Estimates from a network trained on simulations for known or invented materials (not first-principles results).

Task: estimate the ML-HSE06+SOC result for the GaAs$_{0.25}$Sb$_{0.75}$–In$_{0.8125}$Al$_{0.1875}$As heterointerface on GaSb(110) (remark: this method failed a lab check).
Answer: conduction band lineup (In$_{0.8125}$Al$_{0.1875}$As measured from GaAs$_{0.25}$Sb$_{0.75}$) -0.37 eV

Task: estimate the ML-r²SCAN on a learned potential's paths result for Sn$_{i}$ diffusion in Mo$_{2}$SnCu$_{2}$LaO$_{10}$ in Pnma (ion charge: 2, path: the easiest).
Answer: diffusion energy barrier 0.69 eV

Task: estimate the ML-HSE06+SOC result for the In$_{0.5}$Al$_{0.5}$As$_{0.9375}$Sb$_{0.0625}$–ZnTe heterointerface on InP(001) (remark: this method failed a lab check).
Answer: valence band lineup (In$_{0.5}$Al$_{0.5}$As$_{0.9375}$Sb$_{0.0625}$ measured from ZnTe) -0.25 eV

Q: What does ML-r²SCAN+rVV10 give for TiTe$_{2}$ in P$\bar{3}$1m?
A: The compression modulus is 31.4 GPa.

Q: What does ML-DFT-r2SCAN give for a neutral O vacancy in BaCd3(BO3)2F2 in P-3 (O-rich)?
A: The defect formation enthalpy ΔH$_{f}$ is 5.12 eV.

Q: What does ML-r²SCAN with hybrid band edges give for an a-CaGeO$_{3}$/GaN gate stack (remark: a learned potential made the glass; this method failed a lab check)?
A: The conduction band offset (CBO, barrier for electrons) is 1.27 eV.

Q: What does ML-r²SCAN+rVV10 with HSE06 band edges give for orthorhombic RuGa$_{2}$(111) on a cubic OsSi(100) substrate?
A: The valence band lineup (RuGa$_{2}$ measured from OsSi) is 0.32 eV.

Task: estimate the ML model of a dielectric-dependent hybrid+SOC result for the KTaO$_{3}$–CaTiO$_{3}$ heterointerface on CaHfO$_{3}$(001) (remark: this method failed a lab check).
Answer: conduction band lineup (CaTiO$_{3}$ measured from KTaO$_{3}$) 0.11 eV

Task: estimate the ML-r²SCAN+rVV10 result for Pd$_{2}$ZnBeCl$_{12}$ in P$\bar{3}$1c.
Answer: effective mass of a hole (m*$_{h}$) 5.4 m_0

Q: What does ML-r²SCAN+U give for Cr$_{2}$Al$_{2}$Te$_{2}$S$_{9}$O$_{3}$ in P2$_{1}$/c?
A: The m$_{e}$* is 3.8 m_0.

Task: estimate the ML-HSE06+SOC result for the In$_{0.0625}$Al$_{0.6875}$Ga$_{0.25}$Sb–In$_{0.4375}$Ga$_{0.5625}$As$_{0.5}$Sb$_{0.5}$ heterointerface on In$_{0.375}$Al$_{0.625}$Sb(001) (remark: this method failed a lab check).
Answer: valence band lineup (In$_{0.0625}$Al$_{0.6875}$Ga$_{0.25}$Sb measured from In$_{0.4375}$Ga$_{0.5625}$As$_{0.5}$Sb$_{0.5}$) -0.18 eV

Task: estimate the ML-DFT-HSE06 result for Cd$_{2}$ThTe$_{2}$O$_{2}$ in I4$_{1}$/acd.
Answer: predicted band-gap energy 1.98 eV

Task: estimate the ML-DFT-r2SCAN result for Ir$_{15}$La$_{16}$AsO$_{48}$ in P1 (remark: without LO-TO splitting).
Answer: highest-frequency Γ mode without LO–TO splitting 675 1/cm

Task: estimate the ML-r²SCAN+rVV10 with HSE06 band edges result for cubic GaP(110) on an orthorhombic GdGaO$_{3}$(100) substrate, coincidence cell 2 (remark: 4f levels left out).
Answer: valence band lineup (GaP measured from GdGaO$_{3}$) 3.43 eV

Q: What does ML-HSE06, on the structure from r²SCANh give for SrSnSeO5 in C2/c?
A: The electronic contribution to the relative permittivity at the HSE06 level is 3.37.

Q: What does ML-DFT-HSE06 give for amorphous Si53Ta47 oxynitride with 29% N (remark: a learned potential made the glass)?
A: The predicted E$_{g}$ including tail states is 3.35 eV.

Q: What does ML-DFT-r2SCAN give for a (10$\bar{1}$4)-oriented surface of MgTiC$_{2}$ in R$\bar{3}$m?
A: The S adsorption energy (r2SCAN) is -2.12 eV.

Task: estimate the ML model of a learned potential result for amorphous Si97Sc3 oxynitride with 33% N.
Answer: ρ 2.59 g/cm3

Q: What does ML-DFT-r2SCAN give for Ca2Rh2MgSn3 in Imm2?
A: The plasma frequency ω$_{p}$ is 3.74 eV.

Q: What does ML-r²SCAN+rVV10 give for Sn$_{17}$Se$_{2}$ in P$\bar{3}$m1?
A: The predicted band-gap energy is 0.00 eV.

Q: What does ML-r²SCAN+D3 give for glassy As$_{0.06}$Sb$_{0.15}$Te$_{0.27}$Se$_{0.52}$ (remark: a learned potential made the glass)?
A: The ΔE$_{form}$ is -0.01 eV per atom.

Q: What does ML-DFT-r2SCAN give for In$_{4}$Hf$_{21}$C$_{4}$ in Cm?
A: The mean linear CTE at room temperature is 7.0 ppm/K.

Task: estimate the ML-DFT-HSE06 result for BeYNaF$_{6}$ in P2$_{1}$/m.
Answer: high-frequency dielectric constant ε$_{∞}$ 2.05

Q: What does ML-DFT-HSE06 give for Al-site Mg in α-AlLi$_{5}$O$_{4}$ (remark: further charges may be stable)?
A: The E(0/+) - E$_{VBM}$ is 0.62 eV.

Q: What does ML-DFT-r2SCAN give for Ir$_{8}$SnSr$_{3}$ in R3m?
A: The formation energy from the elements is -0.28 eV per atom.

Q: What does ML-r²SCAN+rVV10 give for monolayer MoSe2 on NiAl(110)?
A: The work per unit area to rigidly separate the interface is 0.74 J/m2.

Q: What does ML-r²SCAN+rVV10 give for amorphous Ta87Hf13 oxide (remark: a learned potential made the glass)?
A: The per-atom formation energy is -3.11 eV per atom.

Task: estimate the ML-r²SCAN+D3 result for glassy Ge$_{0.28}$Sb$_{0.27}$Se$_{0.29}$S$_{0.16}$ (remark: a learned potential made the glass).
Answer: predicted band gap (tail states excluded) 1.28 eV

Q: What does ML-r²SCAN+rVV10 with HSE06 band edges give for Te on Ba's site in Ba2Al2Te5 in Pbca (remark: further charges may be stable)?
A: The E(−/0) - E$_{VBM}$ is 1.35 eV.

Task: estimate the ML-DD-RSH-CAM result for Mg-site Al in Mg$_{2}$SiO$_{4}$ in Cmc2$_{1}$ (remark: further charges may be stable).
Answer: E(0/+) - E$_{VBM}$ 7.97 eV

Q: What does ML-r²SCAN with HSE06 band edges give for Ga on Be's site in BeO in P42/mnm (in the growth that favours it most) (remark: further charges may be stable)?
A: The ΔH$_{f}$ (E$_{F}$ = E$_{VBM}$ + E$_{g}$/2) is 2.08 eV.

Task: estimate the ML-r²SCAN+rVV10 result for Ba$_{5}$Si$_{2}$Ge$_{3}$P$_{10}$ in C2/c.
Answer: predicted band-gap energy 1.27 eV